Calculated results with some random noise added

{"formula": "alpha-alumina", "case": "chlorine-zirconium pair (Cl_O–Zr_Al)", "xc": "approximate HSE06 hybrid DFT", "remark": "some electrons of Cl_O–Zr_Al(-3) may be the host's own; the host may rearrange around Cl_O(-1)", "binding energy (positive if they attract) (Cl_O(-1) + Zr_Al(-1) + e⁻ → Cl_O–Zr_Al(-3)) [eV]": 0.93}